Machine-learning estimates for known or invented materials (not calculations):

When crystalline CuNi on amorphous ZrO2 is calculated with ML-r2SCAN (remark: a learned potential made the glass; this method failed a lab check), the effective work function of the metal on the dielectric is 4.5 eV.
We ran ML-r2SCAN on an Au3Co gate on a-ZrO2 (remark: a learned potential made the glass; this method failed a lab check) and found that its effective work function of the metal on the dielectric is 4.7 eV.
When a ReCa gate on a-HfO2 is calculated with ML-r2SCAN (remark: a learned potential made the glass; this method failed a lab check), the effective work function of the metal on the dielectric is 3.3 eV.
We ran ML-r2SCAN on a HfW gate on a-HfO2 (remark: a learned potential made the glass; this method failed a lab check) and found that its effective work function of the metal on the dielectric is 3.5 eV.
When a Cr3Zr gate on a-HfO2, with 2 O/nm² at the interface is calculated with ML-r2SCAN (remark: a learned potential made the glass; this method failed a lab check), the effective work function of the metal on the dielectric is 3.8 eV.
When a largely disordered AlBe gate on a-Al2O3 is calculated with ML-r2SCAN (remark: a learned potential made the glass; this method failed a lab check), the effective work function of the metal on the dielectric is 3.7 eV.
We ran ML-r2SCAN on a largely disordered AlCd gate on a-ZrO2, with 4.5 O/nm² at the interface (remark: a learned potential made the glass; this method failed a lab check) and found that its effective work function of the metal on the dielectric is 3.6 eV.
When a Re3Pb gate on a-Al2O3 is calculated with ML-r2SCAN (remark: a learned potential made the glass; this method failed a lab check), the effective work function of the metal on the dielectric is 4.4 eV.
We ran ML-r2SCAN on crystalline Mo3AlC4 on amorphous Al2O3 (remark: a learned potential made the glass; this method failed a lab check) and found that its effective work function of the metal on the dielectric is 3.9 eV.
We ran ML-r2SCAN on BiLa on amorphous HfO2 (remark: a learned potential made the glass; this method failed a lab check) and found that its effective work function of the metal on the dielectric is 3.3 eV.
When a CaTc gate on a-SiO2 is calculated with ML-r2SCAN (remark: a learned potential made the glass; this method failed a lab check), the effective work function of the metal on the dielectric is 3.0 eV.
When largely disordered CrMo on amorphous ZrO2 is calculated with ML-r2SCAN (remark: a learned potential made the glass; this method failed a lab check), the effective work function of the metal on the dielectric is 3.9 eV.